Machine-learning estimates, not calculations

Q: What does ML-HSE06 give for substitutional Cu on the Zn site with substitutional S on the Zn site as its nearest neighbour in zinc-blende ZnS (remark: shallow levels aren't counted)?
A: The thermodynamic +2/+1 level above the valence band is 0.06 eV.

Q: What does ML-predicted HSE06 give for the N_O-Ti_Al complex in rhombohedral LaAlO3 (remark: shallow levels aren't counted)?
A: The ε(+5/+4) above the valence band maximum is 0.31 eV.

Task: estimate the ML-estimated HSE06 result for a nearest-neighbor pair of a Si vacancy and N on the O site in orthorhombic Si2N2O (remark: shallow levels aren't counted).
Answer: +2/+1 thermodynamic level (from VBM) 1.21 eV

Task: estimate the estimated HSE06 result for the Ti-on-Zn substitution immediately neighbouring a single Si atom replacing Zn in ZnTe (F-43m) (remark: shallow levels aren't counted).
Answer: 0/-1 ionization level above the VBM 2.16 eV

Task: estimate the ML-HSE06 result for an interstitial H atom in the first coordination shell of As at a site normally held by Be in wurtzite BeO (remark: shallow levels aren't counted).
Answer: energy of the +4/+2 transition above the valence band top 1.56 eV

Q: What does ML-HSE06 give for the In-on-Zr substitution immediately neighbouring Cl substituting for O in monoclinic ZrO2 (remark: shallow levels aren't counted)?
A: The +4/+2 ionization level above the VBM is 0.44 eV.

Task: estimate the surrogate HSE06 result for an interstitial O atom adjacent to Mo occupying one Ga site in wurtzite GaN (remark: shallow levels aren't counted).
Answer: transition level above valence band (+1/0) 1.98 eV

Q: What does surrogate HSE06 give for Lu substituting for Si next to substitutional P on the Si sublattice in β-Si3N4 (remark: shallow levels aren't counted)?
A: The position of the 0/-2 level above the VBM is 4.42 eV.

Q: What does ML-HSE06 give for Be on the Y sublattice and Se substituting for O side by side in C-type Y2O3 (remark: shallow levels aren't counted)?
A: The thermodynamic -1/-2 level above the valence band is 5.63 eV.

Q: What does ML-HSE06 give for C on O's site next to a vacancy of La in hexagonal La2O3 (remark: shallow levels aren't counted)?
A: The thermodynamic charge transition level (+5/+3) from the valence band is 0.96 eV.

Q: What does ML-estimated HSE06 give for tungsten at a titanium site beside gallium at a titanium site in anatase (TiO2) (remark: shallow levels aren't counted)?
A: The transition level above valence band (+3/+2) is 0.46 eV.

Task: estimate the ML-estimated HSE06 result for a nearest-neighbor pair of P on the C site and substitutional Ba on the C sublattice in cubic diamond (C) (remark: shallow levels aren't counted).
Answer: position of the 0/-1 level above the VBM 2.95 eV

Task: estimate the ML-predicted HSE06 result for the Mg_Ga-Ni_Ga complex in zinc-blende GaAs (remark: shallow levels aren't counted).
Answer: transition level above valence band (-1/-2) 0.46 eV

Q: What does ML-HSE06 give for the 1NN complex of a single Be atom replacing Zr with the W-on-Zr substitution in HfZrO4 (Pc) (an ordered alloy) (remark: shallow levels aren't counted)?
A: The ε(+1/0) − E_V is 1.07 eV.

Task: estimate the estimated HSE06 result for a Na atom occupying a Si site beside B replacing a Hf atom in hafnon (HfSiO4) (remark: shallow levels aren't counted).
Answer: -3/-4 level relative to the VBM 3.41 eV

Q: What does ML-predicted HSE06 give for a vacant silicon site beside a Na_Si substitution in 4H-SiC (P63mc) (remark: shallow levels aren't counted)?
A: The energy of the -3/-4 transition above the valence band top is 2.96 eV.

Q: What does ML-estimated HSE06 give for Mo substituting for Hf immediately neighbouring substitutional Sn on the Hf site in baddeleyite-type HfO2 (remark: shallow levels aren't counted)?
A: The transition level above valence band (+2/+1) is 2.65 eV.

Task: estimate the estimated HSE06 result for the Mg_Sn-Mo_Sn complex in rutile SnO2 (remark: shallow levels aren't counted).
Answer: (+2/+1) level measured from the valence band maximum 0.11 eV

Task: estimate the ML-HSE06 result for a nearest-neighbor pair of sodium replacing a silicon atom and substitutional carbon on the oxygen sublattice in low quartz (SiO2) (remark: shallow levels aren't counted).
Answer: location of ε(+1/-1) above the valence band edge 3.74 eV

Q: What does ML-predicted HSE06 give for interstitial Zn next to interstitial Zn in wurtzite ZnO (remark: shallow levels aren't counted)?
A: The ε(+4/+2) above the valence band maximum is 1.99 eV.

Task: estimate the surrogate HSE06 result for the Si_Al substitutional defect directly beside the Mn_i defect in wurtzite AlN (remark: shallow levels aren't counted).
Answer: thermodynamic +4/+3 level above the valence band 0.21 eV

Q: What does estimated HSE06 give for La at a site normally held by In immediately neighbouring the N_O substitutional defect in bixbyite In2O3 (Ia-3) (remark: shallow levels aren't counted)?
A: The transition level above valence band (+3/+2) is 1.14 eV.

Task: estimate the estimated HSE06 hybrid DFT result for vanadium at a substitutional site complexed with a silicon vacancy in diamond cubic silicon (remark: shallow levels aren't counted).
Answer: (-/2-) thermodynamic transition level above the valence band edge 1.08 eV

Q: What does ML-predicted HSE06 give for the Ga_Ge substitutional defect with interstitial N as its nearest neighbour in germanium (remark: shallow levels aren't counted)?
A: The (0/-1) level measured from the valence band maximum is 0.7 eV.

Task: estimate the ML-estimated hybrid DFT (HSE06) result for a complex of a F interstitial defect and a vanadium interstitial defect in tungstenite (tungsten(IV) sulfide) (#194) (remark: shallow levels aren't counted).
Answer: transition level above valence band (+1/0) 1.05 eV

Q: What does estimated HSE06 give for a complex of beryllium on the gallium site and selenium substituting for oxygen in β-Ga2O3 (C2/m) (remark: shallow levels aren't counted)?
A: The (+1/-1) level measured from the valence band maximum is 2.03 eV.

Task: estimate the ML-estimated HSE06 result for substitutional Zr on the Al site in the first coordination shell of the S_O substitutional defect in α-Al2O3 (remark: shallow levels aren't counted).
Answer: thermodynamic charge transition level (-1/-2) from the valence band 7.98 eV

Q: What does surrogate HSE06 give for the Al_Zr-Ta_Si pair in ZrSiO4 (I41/amd) (remark: shallow levels aren't counted)?
A: The transition level above valence band (-1/-2) is 5.89 eV.

Q: What does surrogate HSE06 give for Mg on Ge's site next to interstitial F in alpha-quartz GeO2 (remark: shallow levels aren't counted)?
A: The -2/-3 level relative to the VBM is 4.15 eV.

Q: What does ML-estimated HSE06 give for Te on the Sb site beside Sn in place of one Ga atom in zinc-blende GaSb (remark: shallow levels aren't counted)?
A: The transition level above valence band (+2/0) is 0.53 eV.

Q: What does ML-predicted HSE06 give for a single Na atom replacing B with the Si_B substitutional defect as its nearest neighbour in h-BN (remark: shallow levels aren't counted)?
A: The transition level above valence band (0/-1) is 2.01 eV.

Task: estimate the ML-HSE06 result for H at an interstitial site as a nearest neighbour of Ag on the In sublattice in InGaZnO4 (P2/m) (an ordered alloy) (remark: shallow levels aren't counted).
Answer: transition level above valence band (0/-1) 0.99 eV